Learned estimates of DFT results for real and hypothetical materials (not first-principles results)

With ML-r2SCAN meta-GGA, we obtain for RbAuF4 [I4/mcm] (at 300 K) a lattice contribution to the thermal conductivity of 0.83 W/(m K).

Calculations on Fe2Sn7SbBr22 [P-3m1] (at 300 K) with ML-r2SCAN+U+rVV10 yield a lattice contribution to the thermal conductivity of 0.47 W/(m K).

With ML-r2SCAN meta-GGA, we obtain for ZrSn2O4 [P42/mbc] (at 300 K) a lattice contribution to the thermal conductivity of 4.6 W/(m K).

Calculations on CaAu2F8 [P4/mcc] (at 300 K) with ML-r2SCAN meta-GGA yield a lattice contribution to the thermal conductivity of 1.62 W/(m K).

With ML-r2SCAN meta-GGA, we obtain for MoAs2O8 [C2/c] (at 300 K) a lattice contribution to the thermal conductivity of 4.2 W/(m K).

Calculations on Ac2UH8C6O11 [P21/c] (at 300 K) with ML-r2SCAN+rVV10 yield a lattice contribution to the thermal conductivity of 1.23 W/(m K).

Calculations on Sr2ZnSbAs [P21/m] (at 300 K) with ML-r2SCAN+rVV10 yield a lattice contribution to the thermal conductivity of 1.80 W/(m K).

With ML-r2SCAN+U, we obtain for Fe2IrO5 [C2/c] (at 300 K) a lattice contribution to the thermal conductivity of 7.7 W/(m K).

Calculations on La2ZnSnO5 [P-1] (at 300 K) with ML-r2SCAN meta-GGA yield a lattice contribution to the thermal conductivity of 2.29 W/(m K).

Calculations on Co4H6BrClO6 [C2/m] (at 300 K) with ML-r2SCAN+U yield a lattice contribution to the thermal conductivity of 3.04 W/(m K).

With ML-r2SCAN meta-GGA, we obtain for LaZn2PN4 [I-42m] (at 300 K) a lattice contribution to the thermal conductivity of 8.8 W/(m K).

Calculations on Mg4Zr3GeO12 [Pmm2] (at 300 K) with ML-r2SCAN meta-GGA yield a lattice contribution to the thermal conductivity of 5.7 W/(m K).

With ML-r2SCAN+U, we obtain for CaLa2SnO6 [R3] (at 300 K) a lattice contribution to the thermal conductivity of 3.22 W/(m K).

With ML-r2SCAN meta-GGA, we obtain for NaAuSe2 [P21/c] (at 300 K) a lattice contribution to the thermal conductivity of 1.35 W/(m K).

With ML-r2SCAN meta-GGA, we obtain for H2SrP4O12 [C2/c] (at 300 K) a lattice contribution to the thermal conductivity of 2.08 W/(m K).

Calculations on SiWSe2S2 [R3] (at 300 K) with ML-r2SCAN+rVV10 yield a lattice contribution to the thermal conductivity of 32.0 W/(m K).